NbTa₂V₄(100) slab in I4/mmm | ML-DFT-r2SCAN | WF: 3.9 eV
Pm-3m BaMoO3(100) on Fm-3m CaF2(111) | ML-r²SCAN+rVV10 (remark: this method failed a lab check) | W_sep: 0.9 J/m2